formula	symmetry	theory	estimated energy band gap [eV]
AgRb2O2	Immm	ML-DFT-HSE06	1.71